# A fitted model's guesses for possibly hypothetical materials

[ML-r²SCAN] InHf (P4/mmm, #123): reflectance at a wavelength of 650 nm = 47.5 %